Surrogate-model predictions for known or invented materials (not calculations)

We ran ML-r2SCAN on C3 Sr2 (space group I-43d) and found that its formation enthalpy is -0.05 eV per atom.

When N4 Pu1 Zr2 (space group P-1) is calculated with ML-r2SCAN, the electron band mass is 2.01 mₑ.